Learned estimates of DFT results for materials that may not exist (not first-principles results).

1. amorphous Se41P23Ge20Te16: an ML model of a learned potential mass per unit volume 4.21 g/cc
2. amorphous Se59S15Sn10As8Ga8: an ML model of a learned potential mass per unit volume 4.17 g/cc